These calculated values have been blurred a little, so none is exact

At the approximate HSE06 level, the first-neighbour pair formed by Ca occupying one Al site and Ca substituting for Al in α-Al2O3 (R-3c) (remark: the host may rearrange around Ca_Al–Ca_Al(+1)) shows a binding energy (positive if they attract) (Ca_Al(0) + Ca_Al(+1) → Ca_Al–Ca_Al(+1)) of 0.86 eV. According to approximate HSE06, the F_O substitutional defect with the F_O substitutional defect as its nearest neighbour in monoclinic ZrO2 has a complex binding energy, F_O(0) + F_O(+1) → F_O–F_O(+1) of 0.01 eV.